Estimates, from a fitted model

Columns: ML-estimated refraction index; ML-estimated Debye temperature [kelvin]; ML-estimated volume per atom [Å³ per atom]; ML-estimated band gap energy [electron volts]
platinum(IV) bromide (PtBr₄) 2.57 126 28.3 1.27
Ce4PClO8 (Pmn21) 1.88 375 15.54 3.26
Er₂TeSe₂O₁₀ 1.87 306 14.16 3.89
HoGaO₃ 1.98 495 11.61 5.09
CuIn₀.₉₈Mg₀.₀₂O₂ 2.22 361 13.55 2.30
NaLiO 1.62 631 11.00 4.94
AsH₃O₄ 1.56 315 10.58 5.61
In2Ta3O7 (C2/c) 2.52 309 14.07 1.43
cesium hexafluorostannate (Cs₂SnF₆) 1.44 174 19.76 7.80
Rb₄CdI₆ (P4/mnc) 1.78 105 44.4 4.06
P₂HgC₂ 2.31 174 21.9 2.88
NiGeO₃ 2.02 607 9.82 3.77
GdTeI₇ 2.68 107 43.1 1.76
LiLa₂NbO₆ 2.13 396 12.82 4.02
Hg₃Se₂F₂ 2.45 141 20.7 2.37
LiBe₄SbO₇ 1.77 755 8.39 5.73